Estimated by a model fitted to DFT

crystal & symmetry & case & functional & result \\
\hline
w-AlN & - & La on Al's site next to Zn on Al's site & ML-estimated HSE06 & pair binding energy at total charge +1 0.49 eV \\
HfO2 & P21/c & +2 state of the interstitial Pd atom, monoclinic & ML-r2SCAN & activation energy for migration 3.71 eV \\